According to ML-r2SCAN, Pd7Co (space group I4/mmm) has a predicted band gap of 0.0 eV.
According to ML-optB86b-vdW, Mg2Ga2Tc2O9 (space group P-3c1) has a predicted band gap of 1.6 eV.
At the ML-r2SCAN level, NbZnF6 (space group P4_2/m) shows a predicted band gap of 1.0 eV.
According to ML-r2SCAN, Cu3YSi2 (space group Cmcm) has a predicted band gap of 0.0 eV.